Estimated by a model fitted to DFT

| crystal | symmetry | system | method | remark | result |
|---|---|---|---|---|---|
| argutite (GeO2) | - | interstitial Co adjacent to the Be-on-Ge substitution | estimated HSE06 | - | binding energy (Fermi level at the conduction band's bottom) 1.7 eV |
| diamond cubic Si | - | Fe_i defect immediately neighbouring one Te atom in place of a host Si atom | ML-predicted HSE06 | - | binding energy (positive if they attract) (between neutral defects) 0.43 eV |
| GaP | - | Y interstitial carrying total charge +3, zinc-blende | surrogate r2SCAN | - | energy barrier for diffusion (excluding formation) 1.69 eV |
| Cu2O | Pn-3m | Ru migration by the interstitial mechanism, cuprite, charge +2 | ML-predicted r2SCAN | - | kinetic barrier to long-range diffusion 1.26 eV |
| bixbyite Y2O3 | - | Mn interstitial and the Be_Y substitutional defect on neighbouring sites | ML-predicted HSE06 | - | complex binding energy with E_F at the conduction band's bottom 0.79 eV |
| bixbyite In2O3 | - | Ga interstitial [+3] | surrogate HSE06 | - | hopping barrier for long-range diffusion 1.03 eV |
| zinc-blende InP | F-43m | first-neighbour pair formed by S occupying one P site and Mn occupying one In site | ML-HSE06 | shallow levels aren't counted | transition level below conduction band (+1/0) 1.21 eV |
| ferroelectric orthorhombic HfO2 | - | first-neighbour pair formed by P occupying one Hf site and substitutional C on the O site | estimated HSE06 | - | binding energy for C_O(-2) + P_Hf(-1) → C_O–P_Hf(-3) 0.89 eV |
| BN | F-43m | nearest-neighbour pair of substitutional Ga on the N site and a single Mg atom replacing B | estimated HSE06 | shallow levels aren't counted | transition level above valence band (-1/-2) 4.27 eV |
| LiTaO3 | R3c | interstitial Pt diffusion, rhombohedral, charge +1 | surrogate HSE06 | - | rate-limiting migration barrier 1.5 eV |
| monoclinic Ga2O3 | - | Fe on Ga's site next to Nb on Ga's site | surrogate HSE06 | shallow levels aren't counted | +2/+1 charge-state transition energy above the VBM 2.62 eV |
| HfZrO4 | Pc | interstitial P atom with charge +3, ordered ferroelectric | surrogate r2SCAN | - | hopping barrier for long-range diffusion 1.77 eV |